Surrogate-model predictions:

Calculations on a film of cubic CdSe (100) on AlSb (110) with ML-r2SCAN+rVV10 with HSE06 band edges yield a valence-band edge of CdSe above that of AlSb of -0.99 eV.
With ML-r2SCAN+rVV10 with HSE06 band edges, we obtain for a film of BeO (10-10) on AgPtO2 (11-20) (R-3m) a valence-band edge of BeO above that of AgPtO2 of -2.40 eV.
With ML-r2SCAN+rVV10 with HSE06 band edges, we obtain for a film of GeS (001) on CaSb2O6 (10-12), lattice match 2 a valence-band edge of GeS above that of CaSb2O6 of 3.53 eV.
With ML-r2SCAN+rVV10 with HSE06 band edges, we obtain for P63/mmc Sc2O2S(0001) on Fd-3m Si(100), fit 2 a valence-band edge of Sc2O2S above that of Si of -1.92 eV.
Calculations on a film of K3Sb (10-11) on LaSF (001) with ML-r2SCAN+rVV10 with HSE06 band edges yield a valence-band edge of K3Sb above that of LaSF of 2.36 eV.
With ML-r2SCAN+rVV10 with HSE06 band edges, we obtain for a film of ZnSnSb2 (110) on Li2O (111) a valence-band edge of ZnSnSb2 above that of Li2O of 1.21 eV.
Calculations on a film of CaCl2 (010) on trigonal Pr2O3 (0001) with ML-r2SCAN+rVV10 with HSE06 band edges (remark: 4f levels left out) yield a valence-band edge of CaCl2 above that of Pr2O3 of -0.85 eV.
Calculations on a film of MgGeP2 (100) on ZnSe (110) with ML-r2SCAN+rVV10 with HSE06 band edges yield a valence-band edge of MgGeP2 above that of ZnSe of 0.43 eV.
Calculations on Fm-3m NaF(100) on P63mc AlN(11-20) with ML-r2SCAN+rVV10 with HSE06 band edges yield a valence-band edge of NaF above that of AlN of -4.70 eV.
Calculations on a film of RbF (100) on SrHfO3 (101), lattice match 2 with ML-r2SCAN+rVV10 with HSE06 band edges yield a valence-band edge of RbF above that of SrHfO3 of -2.70 eV.
With ML-r2SCAN+rVV10 with HSE06 band edges, we obtain for a film of BaHCl (001) on MgSc2S4 (110), lattice match 2 a valence-band edge of BaHCl above that of MgSc2S4 of 0.02 eV.
Calculations on a film of InGaZnO4 (11-20) on Si2CN4 (100) with ML-r2SCAN+rVV10 with HSE06 band edges yield a valence-band edge of InGaZnO4 above that of Si2CN4 of -0.76 eV.
Calculations on P-4m2 InGaP2(112) [zincblende (110)] on Cmcm Ta3N5(110) with ML-r2SCAN+rVV10 with HSE06 band edges yield a valence-band edge of InGaP2 above that of Ta3N5 of 1.16 eV.
With ML-r2SCAN+rVV10 with HSE06 band edges, we obtain for a film of Sr2NI (11-20) on InGaAs2 (100) [zincblende (110)] a valence-band edge of Sr2NI above that of InGaAs2 of -0.80 eV.
Calculations on a film of AgAlSe2 (101) on SiGe (110) with ML-r2SCAN+rVV10 with HSE06 band edges yield a valence-band edge of AgAlSe2 above that of SiGe of -1.24 eV.
With ML-r2SCAN+rVV10 with HSE06 band edges, we obtain for a film of hexagonal MoS2 (0001) on rhombohedral InSe (0001) a valence-band edge of MoS2 above that of InSe of 0.00 eV.
Calculations on a film of Cs2ZrCl6 (111) on BaF2 (111) with ML-r2SCAN+rVV10 with HSE06 band edges yield a valence-band edge of Cs2ZrCl6 above that of BaF2 of 1.23 eV.
With ML-r2SCAN+rVV10 with HSE06 band edges, we obtain for a film of NbBO4 (110) on Al2TiO5 (010) a valence-band edge of NbBO4 above that of Al2TiO5 of 0.09 eV.
Calculations on a film of RbLuO2 (0001) on trigonal SiO2 (10-10) with ML-r2SCAN+rVV10 with HSE06 band edges yield a valence-band edge of RbLuO2 above that of SiO2 of 5.10 eV.
Calculations on a film of K2Se3 (010) on RuP2 (101) with ML-r2SCAN+rVV10 with HSE06 band edges yield a valence-band edge of K2Se3 above that of RuP2 of -0.77 eV.
Calculations on a film of HfSe2 (0001) on BeO (10-10) with ML-r2SCAN+rVV10 with HSE06 band edges yield a valence-band edge of HfSe2 above that of BeO of 2.54 eV.
Calculations on a film of TiPtGe (110) on AgGaTe2 (110) with ML-r2SCAN+rVV10 with HSE06 band edges yield a valence-band edge of TiPtGe above that of AgGaTe2 of 0.39 eV.
With ML-r2SCAN+rVV10 with HSE06 band edges, we obtain for a film of NaF (100) on Ca2Ta2O7 (110) a valence-band edge of NaF above that of Ca2Ta2O7 of -3.42 eV.
With ML-r2SCAN+rVV10 with HSE06 band edges, we obtain for a film of BaCu2O2 (100) on MoSe2 (0001) a valence-band edge of BaCu2O2 above that of MoSe2 of 0.30 eV.
Calculations on a film of Ge (100) on AlGaAs2 (112) [zincblende (110)], lattice match 3 with ML-r2SCAN+rVV10 with HSE06 band edges yield a valence-band edge of Ge above that of AlGaAs2 of 0.86 eV.
Calculations on a film of TiO2 (112) (I41/amd) on zinc-blende MgS (110) with ML-r2SCAN+rVV10 with HSE06 band edges yield a valence-band edge of TiO2 above that of MgS of -1.50 eV.
With ML-r2SCAN+rVV10 with HSE06 band edges, we obtain for a film of Cs2GeF6 (110) on RbLaO2 (0001) a valence-band edge of Cs2GeF6 above that of RbLaO2 of -6.70 eV.
Calculations on a film of cubic ZnS (111)B on Si (111), lattice match 3 with ML-r2SCAN+rVV10 with HSE06 band edges yield a valence-band edge of ZnS above that of Si of -1.55 eV.
Calculations on R-3m Bi2Te2Se(0001) on Fm-3m Rb2PtCl6(111) with ML-r2SCAN+rVV10 with HSE06 band edges yield a valence-band edge of Bi2Te2Se above that of Rb2PtCl6 of 2.16 eV.
With ML-r2SCAN+rVV10 with HSE06 band edges, we obtain for a film of Li2O (111) on BaMg2Sb2 (10-11), lattice match 2 a valence-band edge of Li2O above that of BaMg2Sb2 of -2.71 eV.
Calculations on Fd-3m La2Zr2O7(110) on Fd-3m Si(100), fit 4 with ML-r2SCAN+rVV10 with HSE06 band edges yield a valence-band edge of La2Zr2O7 above that of Si of -3.30 eV.
With ML-r2SCAN+rVV10 with HSE06 band edges, we obtain for I41/a HfGeO4(001) on I-42d CuGaS2(101) a valence-band edge of HfGeO4 above that of CuGaS2 of -3.42 eV.